formula & space group & functional & intrinsic resistivity at 300 K [micro-ohm cm] \\
\hline
Au$_3$Ir$_4$Ga$_4$ & I$\bar{4}$3m & ML-r2SCAN & 71 \\
ErZn$_{11}$Al & C2/m & ML-PBEsol with spin–orbit coupling & 11.7 \\
YCuP & P63/mmc & ML-r2SCAN & 29.9 \\
Ti4C3N & Pm-3m & ML-r2SCAN & 15.0 \\
Sr$_4$Zn$_{12}$Cu$_4$Ag$_3$ & I4/m & ML-r2SCAN & 31.2 \\
Zr$_9$Ga$_3$CuGe$_3$Pt$_3$ & P$\bar{6}$m2 & ML-r2SCAN & 91 \\
Ti$_8$Ir$_2$Ga & C2/m & ML-r2SCAN & 131 \\
ThIrH & P$\bar{6}$m2 & ML-r2SCAN & 22.6 \\
Y$_3$Zr$_2$Mo$_4$N$_9$ & I4mm & ML-PBEsol & 52 \\
FeCo$_5$Ga$_4$ & P4/mmm & ML-PBEsol & 12.1 \\
MnIrPd & P4/nmm & ML-PBEsol & 23.7 \\
NaLiNb12 & Immm & ML-r2SCAN & 62 \\